## TiAl(101)/SrO(110) (rock salt structure) interface
ML-r2SCAN+rVV10 with HSE06 band edges results
Φ_Bn: 0.7 eV

## Ni(111)/MgWO4(010) (wolframite structure) interface
ML-r2SCAN+rVV10 with HSE06 band edges results
Φ_Bn: 0.8 eV

## Ta3Re on a-HfO2
ML-r²SCAN results
remark: a learned potential made the glass; this method failed a lab check
effective work function: 3.8 eV

## LaAlO3/CaHf0.25Sn0.75O3 on KTaO3(001)
an ML model of a dielectric-dependent hybrid with spin–orbit coupling results
remark: this method failed a lab check
conduction-band edge of CaHf0.25Sn0.75O3 above that of LaAlO3: -0.3 eV

## LaPtS6Ta in P-1
ML-HSE results
estimated bandgap energy: 1.5 eV

## Li(100)/InGaAs2(100) [zincblende (110)] interface
ML-r2SCAN+rVV10 results
remark: this method failed a lab check
work of separation (WoS): 1.6 J m-2

## Ag2GeHgSe2Te2 in C2, H in an interstitial position
an ML model of the study of a defect (r2SCAN+rVV10, against HSE06's band edges) results
remark: further charges may be stable
formation energy of the defect with the Fermi level at mid-gap, under growth conditions that favour it: 1.1 eV

## amorphous Si47Ba46Mo7 oxynitride with 34% N
ML-r2SCAN+rVV10 results
remark: a learned potential made the glass
Young's modulus: 64 GPa

## RuC2O4·2H2O in C2/c, (100) surface, from the bulk band edges
ML-r2SCAN+U+rVV10 results
E_vac − E_VBM: 4.8 eV

## amorphous SiO2/HfO2 interface modified by an oxide layer of 50 at.% Mo and 50 at.% Pm on a cation basis
ML-r²SCAN results
remark: a learned potential made the glass; this method failed a lab check; the HfO2 is largely crystalline
threshold voltage shift: -0.35 V

## Si3Ge covered by a-Y0.9La0.1O1.29N0.14
ML-r2SCAN with hybrid band edges results
remark: a learned potential made the glass; this method failed a lab check
conduction-band edge of Y0.9La0.1O1.29N0.14 above that of Si3Ge: 1.6 eV

## Sn3Pt on a-SiO2
ML-r²SCAN results
remark: a learned potential made the glass
unrelaxed work of separation: 0.0 J m-2

## amorphous Si0.52In0.25Mg0.14Ge0.09O1.735
ML-r²SCAN results
remark: a learned potential made the glass
static relative permittivity ε_r: 8

## 1L-SnSe on a Tl(0001) electrode
ML-r2SCAN+rVV10 with HSE06 band edges results
remark: this method failed a lab check
Φ_Bn: 0.5 eV

## Al10BeO16 in Cm, (20-1) slab
ML-r²SCAN results
surface energy γ: 1.6 J m-2

## ScIr/CdSe(0001) stack
ML-r²SCAN results
interfacial energy: 0.0 J m-2